Machine-learning estimates, not calculations

crystal & symmetry & case & method & result \\
\hline
SiC & P63mc & Bi hopping via vacancies, 4H, on C's site, paired with a vacancy of C, charge 0 & surrogate r2SCAN & migration enthalpy 5.43 eV \\
polar orthorhombic HfO2 & Pca21 & complex of carbon substituting for oxygen and a potassium atom at an interstitial site & ML-HSE06 & complex binding energy with E_F at the conduction band's bottom 0.29 eV \\